formula & space group & case & theory & result \\
\hline
TiBRe & Cmcm & (130) surface & ML-r2SCAN & workfunction 4.62 eV \\
a-Te₄₅As₂₆Se₁₉Si₁₀ & - & - & an ML model of a learned potential & mass density (ρ) 4.72 g/cm³ \\